Estimated by a model fitted to DFT

[ML-estimated HSE06 hybrid DFT] monoclinic hafnia, Hf-site Mo complexed with Hf-site Nb (remark: shallow levels aren't counted): (−1/−2) CTL above the VBM = 4.8 eV